Estimates for ideal, clean interfaces

Compound, Theory, Remark, Work of separation [J/m²]
Co2AlSi2(0001) (P-3m1) covered by Pt3Ge2(100) (Pnma), ML-estimated r2SCAN+rVV10, -, 3.44
LaAsTe(001) (Pnma) covered by AlInAs2(001) (P-4m2) [zincblende (100)], ML-estimated r2SCAN+rVV10, -, 0.84
F-43m InSb(100) on P213 RuSi(100), ML-estimated r2SCAN+rVV10, -, 1.89
InSe(0001) (R3m) covered by BaSiO3(001) (P2_12_12_1), ML-estimated r2SCAN+rVV10, -, 0.27
Ge(110) (Fd-3m) covered by Sn(101) (I4_1/amd), ML-estimated r2SCAN+rVV10, this method failed a lab check: work of separation, 1.47
CuAlSe2(110) (I-42d) covered by BaNbO3(100) (Pm-3m), ML-estimated r2SCAN+rVV10, this method failed a lab check: work of separation, 0.99
CaMg2Sb2(0001) (P-3m1) covered by CsCl(110) (Pm-3m), ML-estimated r2SCAN+rVV10, -, 0.48
Fd-3m Ge(100) on I-4m2 KGa3(112), ML-estimated r2SCAN+rVV10, -, 1.64
Zn2PN3(100) (Cmc2_1) covered by RbLuSe2(10-14) (R-3m), ML-estimated r2SCAN+rVV10, -, 0.78
Ag(100) (Fm-3m) covered by AuSn(10-10) (P6_3/mmc), ML-estimated r2SCAN+rVV10, -, 1.59
AgGaSe2(110) (I-42d) covered by LaPd3(100) (Pm-3m), ML-estimated r2SCAN+rVV10, this method failed a lab check: work of separation, 1.71
AuSn(10-10) (P6_3/mmc) covered by Cu(100) (Fm-3m), ML-estimated r2SCAN+rVV10, -, 2.11